Crystal	Space group	Case	Theory	Remark	Result
Cs2Al2OSe3	P-1	F on O's site, in the growth that favours it most	ML-r²SCAN with HSE06 band edges	further charges may be stable	energy of defect formation with the Fermi level at the gap centre 0.70 eV
β-AlGaO<sub>3</sub>/β-Ga<sub>1.25</sub>Al<sub>0.75</sub>O<sub>3</sub> heterostructure on β-Al<sub>1.25</sub>In<sub>0.25</sub>Ga<sub>0.5</sub>O<sub>3</sub>(001)	-	-	an ML model of a dielectric-dependent hybrid with spin–orbit coupling	this method failed a lab check	CBO (β-Al<sub>0.75</sub>Ga<sub>1.25</sub>O<sub>3</sub> − β-AlGaO<sub>3</sub>) -0.29 eV
CaHoAgZn2	Imm2	-	ML-r²SCAN	-	intraband plasma frequency 4.51 eV
amorphous Ta<sub>0.53</sub>Si<sub>0.32</sub>Sr<sub>0.11</sub>Hf<sub>0.04</sub>O<sub>2.155</sub>	-	-	ML-r²SCAN with HSE06's shift	a learned potential made the glass; this method failed a lab check	predicted E<sub>g</sub> (Tauc) 4.97 eV
Fm-3m TiC(100)/Ia-3 AgSbF<sub>6</sub>(100)	-	-	ML-r²SCAN+rVV10	this method failed a lab check	separation work 0.76 J m-2
Al3 F17 Sn2	P-1, No. 2	-	ML-r²SCAN	-	modulus of elasticity in shear 41.3 GPa
Ag1 Ca8 Ir10 Pd9	P-3, No. 147	-	ML-r²SCAN	-	B<sub>0</sub> 132 GPa
amorphous C55Hf21W16N8 at 2.681 g/cm³	-	-	ML-r²SCAN+rVV10	a learned potential made the glass	ΔE<sub>f</sub> -0.08 eV/atom